ML-r²SCAN+rVV10, quasi-harmonic to first order gives TaBS (space group R-3m) an average linear CTE at 300 K (r2SCAN) of 7 10⁻⁶/K.
ML-r2SCAN predicts that the FeRu–a-SiO2 interface (remark: a learned potential made the glass) has an unrelaxed W_sep of 0.9 J/m2.